Surrogate-model predictions

Formula; Functional; Remark; Work of separation W_sep [J/m^2]
P63/mmc Ru(0001) on P-3m1 CaI2(0001); ML-estimated r2SCAN+rVV10; this method failed a lab check: work of separation; 0.35
P6/mmm LaGa2(0001) on P63/mmc Ta4AlC3(0001); ML-estimated r2SCAN+rVV10; -; 3.65
TiAl₃(001) (I4/mmm) grown on SnSe₂(0001) (P3̄m1); ML-estimated r2SCAN+rVV10; this method failed a lab check: work of separation; 2.7
Pt(001)/Ta₂C(011̄1) (anti-CdI2 type); ML-estimated r2SCAN+rVV10; this method has passed no lab check, and failed one on pairs that react; 5.06
Cs₂GeF₆(110) (Fm3̄m) grown on RbYS₂(101̄4) (R3̄m); ML-estimated r2SCAN+rVV10; -; 0.39
Cu₂GeTe₃(010) (Imm2) grown on LiPd(101̄0) (P6̄m2); ML-estimated r2SCAN+rVV10; -; 1.52
LuIr₂(110) (Fd3̄m) grown on Ti₂InN(0001) (P6₃/mmc); ML-estimated r2SCAN+rVV10; -; 5.15
AlAs(110) (F4̄3m) grown on Ca₂SiO₄(100) (Pnma); ML-estimated r2SCAN+rVV10; -; 0.7
Zr(0001) (P6₃/mmc) grown on Ru₇B₃(0001) (P6₃mc); ML-estimated r2SCAN+rVV10; -; 5.35
La(001)/SrO(001) (rock salt type); ML-estimated r2SCAN+rVV10; this method failed a lab check: a work of adhesion's change between two substrates; 0.95
IrGe₄(101̄1) (P3₁21) grown on AlSb(100) (F4̄3m); ML-estimated r2SCAN+rVV10; this method failed a lab check: work of separation; 1.31
Ta₂N(0001) (P3̄1m) grown on LaTe(100) (Fm3̄m); ML-estimated r2SCAN+rVV10; -; 2.2